Predictions of a model fitted to DFT for materials that may not exist (not calculations):

ML-r2SCAN predicts that Ba3Cu2Ge2O5Se2 in Immm has an electron density of states mass of 0.80 m_e.
ML-r²SCAN+rVV10 gives Pm-3m NdB6(111) on P63/mcm Ti5Si3(0001) a shortest distance across of 2.12 Å.